Within ML-HSE06, SrMoO4 (C2/m) is found to have a static dielectric constant of 6.53.

the zinc(0001)/bismuth oxyiodide monolayer contact was studied in ML-r2SCAN+rVV10 with HSE06 band edges (remark: this method failed a lab check), where its electron barrier height equals -0.33 eV.

the Cs3CuSn4(012) surface (Pmmn, no. 59) was studied in ML-r2SCAN, where its surface energy equals 0.21 J/m².

A neutral Np vacancy defect in NpRh3Zn2 (P-3m1, no. 164) (neptunium chemical potential at its upper limit) was studied in ML-r2SCAN, where its E_form equals 3.56 eV.

Within ML-r2SCAN, Ag3Li3In (P6_3/m, no. 176) is found to have a rigidity modulus of 17.4 GPa.

the LaGa2Pt2(001) surface (I4/mmm, no. 139) was studied in ML-r2SCAN, where its work function equals 2.56 eV.

Within ML-r2SCAN with HSE06's shift, melt-quenched amorphous Te0.44As0.24Se0.24Al0.08 (remark: a learned potential made the glass; this method failed a lab check) is found to have a predicted Tauc gap of 0.86 eV.

SrLi8Hg7P8O32 (P-1, no. 2) (300 K) was studied in ML-r2SCAN, where its k_L (no isotope scattering) equals 1.20 W/(m·K).

A neutral Sb vacancy defect in Ba2HfSb4O14 (Cc, no. 9) (antimony chemical potential at its upper limit) was studied in ML-r2SCAN, where its E_form equals 10.24 eV.

amorphous Fe79P8Ta9Zr4 was studied in ML-r2SCAN (remark: a learned potential made the glass), where its formation energy per atom equals 0.00 eV per atom.

Pt(001) on YF3(001) (β-YF3 structure) was studied in ML-r2SCAN+rVV10 (remark: this method failed a lab check), where its work of separation equals 0.71 J/m².

melt-quenched amorphous Hf0.92B0.08O1.96 was studied in ML-r2SCAN (remark: a learned potential made the glass), where its static relative permittivity equals 18.2.

Within ML-r2SCAN, LaY2Sb2 (I4mm, no. 107) is found to have a plasma frequency ω_p of 2.35 eV.

Cs3MnBr7 (P4/mbm) was studied in ML-r2SCAN+U+rVV10, where its ΔH_f equals -1.46 eV per atom.

Y4InCGe (Cmcm, no. 63) was studied in ML-r2SCAN, where its plasma frequency ω_p equals 1.72 eV.

BaLaAgSeTe2 (Cmcm, no. 63) was studied in ML-r2SCAN+rVV10 (remark: without LO-TO splitting), where its highest-frequency Γ mode without LO–TO splitting equals 159 cm^-1.

Within ML-r2SCAN+rVV10 with HSE06 band edges, tetragonal BST50(110) [perovskite (100)] with a chalcopyrite magnesium germanium arsenide (001) overlayer, lattice match 2 is found to have a valence band discontinuity ΔE_v (positive if higher in the film) of 2.82 eV.

Within ML-HSE06, Sr4ZnSn3Se8 (P2_1/m, no. 11) is found to have a predicted VBM–CBM gap of 1.23 eV.

FeSn3Se (Pm-3m, no. 221) was studied in ML-r2SCAN, where its ΔH_f equals 0.01 eV per atom.

Au5Sn on β-Ga2O3(100) was studied in ML-r2SCAN with HSE06 band edges (remark: this method failed a lab check), where its electron barrier height equals 0.61 eV.

Within ML-HSE06, a substitutional N impurity at the Se site in Cd4Te3Se (P-43m, no. 215) (remark: further charges may be stable) is found to have an acceptor level (0/−1) above E_v of 0.07 eV.

Within ML-r2SCAN+rVV10 with HSE06 band edges, a Te vacancy defect in Sb2P3Te9 (P2_1/c, no. 14) (remark: further charges may be stable) is found to have an acceptor level (0/−1) above E_v of 0.87 eV.

AgSeO4 (C2/c) was studied in ML-r2SCAN, where its predicted VBM–CBM gap equals 0.75 eV.

Within ML-r2SCAN+rVV10, C12H12Cl2O2Se2Zn (Fdd2, no. 43) is found to have a predicted VBM–CBM gap of 3.25 eV.